- C13H11ClF2N2O3 (P-1): ML-r²SCAN+rVV10 hole mass 11.1 m_0